# Predictions of a model fitted to DFT for real and hypothetical materials

With ML-r2SCAN, we obtain for Fr2SiSe3 (10-2) (space group P-1, triclinic) a valence band maximum below the vacuum level of 4.16 eV.
With ML-r2SCAN, we obtain for the (-111) surface of Mg10Zn3Cd2Se10S5 (space group P-1) a valence band maximum below the vacuum level of 6.18 eV.
Calculations on the (001) surface of CsInS2 (space group C2/c) with ML-r2SCAN yield a valence band maximum below the vacuum level of 5.23 eV.
Calculations on Be2La2SiO7 (11-1) (space group C2/c, monoclinic) with ML-r2SCAN yield a valence band maximum below the vacuum level of 6.07 eV.
Calculations on CuNa3Se2 (10-10) (space group R-3c, rhombohedral) with ML-r2SCAN yield a valence band maximum below the vacuum level of 3.67 eV.
Calculations on the (12-3) surface of TbSbO4 (space group P-1) with ML-r2SCAN (remark: 4f levels left out) yield a valence band maximum below the vacuum level of 6.60 eV.
With ML-r2SCAN, we obtain for CaC2O4N4H6 (11-1) (space group P21/c, monoclinic) a valence band maximum below the vacuum level of 6.53 eV.
With ML-r2SCAN, we obtain for lanthanum trifluoride (01-12) (space group P-3c1, trigonal) a valence band maximum below the vacuum level of 8.58 eV.
Calculations on yttrium monosilicate (10-1) (space group C2/c, monoclinic) with ML-r2SCAN yield a valence band maximum below the vacuum level of 6.93 eV.
Calculations on AgCdZnAlTe4 (11-1) (space group P21/m, monoclinic) with ML-r2SCAN+rVV10 yield a valence band maximum below the vacuum level of 5.43 eV.
Calculations on La4O4NI (0001) (space group P-3m1, trigonal) with ML-r2SCAN+rVV10 yield a valence band maximum below the vacuum level of 5.43 eV.
Calculations on the (0001) surface of SrAlIO6 (space group P312) with ML-r2SCAN yield a valence band maximum below the vacuum level of 4.39 eV.
With ML-r2SCAN+U, we obtain for the (001) surface of CoGe2O4 (space group I41/amd) a valence band maximum below the vacuum level of 5.48 eV.
Calculations on SbCN2S2F6 (110) (space group P-1, triclinic) with ML-r2SCAN+U yield a valence band maximum below the vacuum level of 8.31 eV.
With ML-r2SCAN, we obtain for SnSiO3 (10-11) (space group R-3, rhombohedral) a valence band maximum below the vacuum level of 5.71 eV.
Calculations on strontium hydroxide bromide (20-1) (space group C2/m, monoclinic) with ML-r2SCAN+rVV10 yield a valence band maximum below the vacuum level of 6.70 eV.